This document contains no calculations or measurements, only machine-learned estimates of what each named method would give. Some random noise has been added.

Method: ML-predicted HSE; property: binding energy (positive if they attract) (between neutral defects); structure: a nearest-neighbor Cd_Ge–V_Si pair in zinc-blende SiGe (F-43m, ordered alloy phase); value: about 2.1 eV.
For reference, the ML-predicted HSE pairing energy (isolated defects minus complex) for neutral defects for the complex formed by Li on the Sc site and the B interstitial in cubic scandium(III) oxide is 6.82 eV.
At the ML-predicted r²SCAN level, the interfacial segregation energy for interstitial silver at the buried interface of HfSiO$_4$-covered Si(001) (remark: an idealized interface; a learned potential made the glass) is -0.9 eV.
Checked the ML-predicted r²SCAN relaxed work of adhesion for the Cr(110)/LiTaO$_3$(10$\bar{1}$0) interface with sulfur at an areal density of 5.0 nm^-2 (remark: not checked against measurements) and got 0.1 J/m².
With the ML-predicted HSE functional, the complex binding energy for neutral defects (> 0 is attractive) for interstitial N next to interstitial S in wurtzite AlN (P63mc) works out to 1.9 eV.
The predicted pairing energy for neutral defects (positive if bound) for the complex formed by an oxygen-for-selenium substitution and palladium in an interstitial position in cubic ZnSe, using ML-predicted HSE, is 1.0 eV.
The ML-predicted r²SCAN result for the segregation energy of one sulfur atom in place of a host Si atom in the interfacial region of CoSi$_2$ (fluorite type)/SiGe(001) (remark: an idealized interface) is -2.3 eV.
According to ML-predicted r2SCAN+rVV10, the relaxed separation work (lower of the values for leaving the impurity on the film or on the substrate) for an overlayer of Cu(111) on Li$_2$SiO$_3$(100) with 6.7e14 boron atoms per square centimetre at the buried interface (remark: this method failed a lab check: a work of adhesion's change between two substrates) equals 0.94 J/m².
Based on ML-predicted HSE, the overall binding energy for a complex of one vacancy and one Zn and one Bi on adjoining lattice sites in Ge (remark: all defects neutral) is estimated at 3.22 eV.
